# Estimates from a network trained on simulations for known or invented materials

An isolated Ru solute atom in Ga in Fm-3m was studied in ML-r2SCAN, where its heat of solution ΔH<sub>sol</sub> from the pure element equals -0.64 eV.

Within ML-r2SCAN, Co<sub>2</sub>Si (cobalt silicide) in P4/mmm is found to have a shear modulus G of 113 GPa.

Within ML-HSE06+SOC, the Ge/In<sub>0.25</sub>Al<sub>0.125</sub>Ga<sub>0.625</sub>P heterojunction, pseudomorphic on GaAs<sub>0.125</sub>P<sub>0.875</sub>(001) (remark: this method failed a lab check) is found to have a ΔE<sub>c</sub> (second layer relative to the first layer) of 0.15 eV.

A neutral missing N atom (Va<sub>N</sub>) in ZrAl<sub>8</sub>V<sub>16</sub>N<sub>7</sub> (zirconium aluminum vanadium nitride) in R3m (N-rich) was studied in ML-r2SCAN, where its E<sub>f</sub> equals 2.92 eV.